Estimated by a model fitted to DFT

* Ca4Bi2O(001) with a Co2B(101) overlayer: ML-predicted r2SCAN+rVV10 (remark: this method failed a lab check: work of separation) separation work 1.56 J/m²
* P63mc InN(10-10) on I41/a BaMoO4(101): ML-predicted r2SCAN+rVV10 separation work 0.9 J/m²
* SnSe(010) [Cmcm] with a CuAl2(211) overlayer: ML-predicted r2SCAN+rVV10 (remark: this method failed a lab check: work of separation) separation work 0.84 J/m²
* Ir4Si5(100) with an AcH2(111) overlayer: ML-predicted r2SCAN+rVV10 separation work 1.95 J/m²
* SrPo(100) with a ScB2(10-11) overlayer: ML-predicted r2SCAN+rVV10 (remark: this method failed a lab check: work of separation) separation work 0.92 J/m²
* InAs(110) with a ThN(100) overlayer: ML-predicted r2SCAN+rVV10 (remark: this method failed a lab check: work of separation) separation work 1.52 J/m²
* I4/mmm SrGa4(103) on P-6m2 MoC(10-10): ML-predicted r2SCAN+rVV10 separation work 2.32 J/m²
* MgGeAs2(110) with a Be(10-11) overlayer: ML-predicted r2SCAN+rVV10 (remark: this method failed a lab check: work of separation) separation work 1.46 J/m²
* P6/mmm YSi2(10-10) on Pm-3m KMgH3(100): ML-predicted r2SCAN+rVV10 (remark: this method failed a lab check: work of separation) separation work 0.47 J/m²
* P63/mmc TaS2(0001) on Pmmn Ag3Sn(100): ML-predicted r2SCAN+rVV10 separation work 0.96 J/m²
* ZrCoBi(110) with a Pt(111) overlayer: ML-predicted r2SCAN+rVV10 (remark: this method failed a lab check: work of separation) separation work 3.66 J/m²
* SrSb2O6(10-12) with a monoclinic BiVO4(010) overlayer: ML-predicted r2SCAN+rVV10 separation work 1.06 J/m²
* CuInSe2(103) with a LaB6(111) overlayer: ML-predicted r2SCAN+rVV10 (remark: this method failed a lab check: work of separation) separation work 0.98 J/m²
* Pb2ZrTiO6(110) [perovskite (100)] with a Cr(100) overlayer: ML-predicted r2SCAN+rVV10 (remark: this method failed a lab check: work of separation) separation work 2.29 J/m²
* Ti3Ge(101) with a ZrTe5(021) overlayer: ML-predicted r2SCAN+rVV10 separation work 2.08 J/m²
* YPd3(111) with a NbP(101) overlayer: ML-predicted r2SCAN+rVV10 separation work 2.9 J/m²